ML-r²SCAN+rVV10 gives ScPO$_4$ in bilayer form (remark: this method failed a lab check) an ideal work of separation of 0.355 J/m².
ML-r²SCAN+rVV10 predicts that Zr$_5$PSe$_4$ [I4/mmm] has a bulk modulus B$_0$ of 107 GPa.
ML-r2SCAN gives the (001) surface of KCaOF [Pnma] an ionization energy of 3.71 eV.
ML-HSE06 gives the (001) surface of C$_{18}$H$_{10}$CrO$_5$ [P$\bar{1}$] (from the bulk band edges) an ionization energy of 5.73 eV.
ML-r2SCAN gives Ir in Al at 400 K a grain boundary segregation free energy of -0.63 eV.
ML-r2SCAN gives the (310) surface of CsLiO [C2/m] an ionization energy of 2.26 eV.
ML-r²SCAN with HSE06's shift predicts that amorphous 56.6Ta$_2$O$_5$–36.1ZrO$_2$–7.4Al$_2$O$_3$ (mol%) (remark: a learned potential made the glass; this method failed a lab check) has a predicted E$_g$ (Tauc) of 4.75 eV.
ML-r2SCAN predicts that a dilute Pd solute in V [Im-3m] has a solution energy referenced to the solute's elemental chemical potential of -1.01 eV.
ML-r2SCAN gives ZrPd$_3$H [P4/mmm] a predicted E$_g$ of 0.00 eV.
ML-r2SCAN gives a pair of Al_Sn and Sn_Al antisite defects in Y$_3$Al$_2$Sn$_2$ [Immm] (charge: 0) a ΔE for site exchange of a nearby atom pair of 0.54 eV.
ML-r²SCAN+rVV10 gives GeO$_2$(110) [P4$_2$/mnm] deposited on Cu$_2$MgSiSe$_4$(010) [Pmn2$_1$] (remark: this method failed a lab check) a work of separation W$_{sep}$ of 0.52 J/m².
ML-HSE06 predicts that the (101) surface of BeZnSe$_2$ [I$\bar{4}$2d] (from the bulk band edges) has an ionization energy of 6.52 eV.